# Approximate values from a learned model for real and hypothetical materials (not calculations)

- Ca3CdTc4Br24 (C2/m): ML-r²SCAN+U+rVV10 shifted to the HSE06 gap birefringence Δn at 589 nm 0.14
- triclinic Cs2BeCuSi5Te10 (P1): ML-r²SCAN+rVV10 shifted to the HSE06 gap birefringence Δn at 589 nm 0.3